# Machine-learning estimates for possibly hypothetical materials

CuY2B4O10 (P21/c) by ML-r²SCAN and HSE06 => ε(0) 10
ScClF6 (Cmcm) by ML-r2SCAN meta-GGA => ε(0) 7
Mg4Zn2Ni3Te3O18 (P2221) by ML-r²SCAN+U and HSE06 => ε(0) 9
BaCd2BiAs (P3m1) by ML-r²SCAN and r²SCAN+rVV10 => ε(0) 23
Li4CaTaO8 (Pmc21) by ML-r2SCAN meta-GGA => ε(0) 11
C4H8Cl2SrO2 (C2/c) by ML-r²SCAN+rVV10 and HSE06 => ε(0) 4.6
BaAlInPdS6 (C2/c) by ML-r2SCAN meta-GGA => ε(0) 14
BaSr2Mn2Po4O14 (C2) by ML-r²SCAN+U and HSE06 => ε(0) 21
BiCoF6 (P-1) by ML-r²SCAN+U and HSE06 => ε(0) 14
K2SnO2 (P212121) by ML-r2SCAN meta-GGA => ε(0) 8
Ca2TiO4 (Fd-3m) by ML-r²SCAN+U, with HSE06's ε∞ => ε(0) 11
In2VO5 (Pna21) by ML-PBEsol+U => ε(0) 22
Ca3ZrHgS3O16 (Cm) by ML-r2SCAN meta-GGA => ε(0) 10
Ge(SO3)2 (P21/c) by ML-r²SCANh => ε(0) 6.5
CdAlAsTe (P21/c) by ML-HSE06 hybrid DFT => ε(0) 11
Pb2Th3O8 (C2/m) by ML-r²SCANh => ε(0) 26
Al6Co2Cu3Ag3S15 (P21) by ML-r²SCAN and r²SCAN+rVV10 => ε(0) 9
Cs2KAlAs2 (Ibam) by ML-r²SCAN and r²SCAN+rVV10 => ε(0) 11
Be2B2O5 (Pbcn) by ML-r2SCAN meta-GGA => ε(0) 6.2
Zn4TeSe3 (Pmn21) by ML-HSEsol => ε(0) 9
LiYZnF6 (C2/c) by ML-r²SCAN0 => ε(0) 8
FeCr2N3 (C2/m) by ML-r²SCANh => ε(0) 28
LaMnO4 (I41/amd) by ML-r²SCAN and HSE06 => ε(0) 13
C6H5IO (Fdd2) by ML-r2SCAN meta-GGA => ε(0) 4.2
CdZnSe2 (P3m1) by ML-r²SCAN and r²SCAN+rVV10 => ε(0) 10
Ba2HgO2I2 (C2/m) by ML-HSEsol => ε(0) 10
CaSn2Te3 (Immm) by ML-r²SCAN and r²SCAN+rVV10 => ε(0) 136
Mn2Ta2Te7 (P21) by ML-r2SCAN meta-GGA => ε(0) 18
MnCrTeO6 (R3m) by ML-r²SCAN+U and HSE06 => ε(0) 13
BaCaMnTe3 (Cmcm) by ML-r²SCAN+rVV10 and PBEsol+U => ε(0) 13
sodium cadmium sulfate (Na2Cd(SO4)2) (C2/c) by ML-r²SCAN+U and HSE06 => ε(0) 8
SrPt4P6 (C2/c) by ML-r2SCAN meta-GGA => ε(0) 21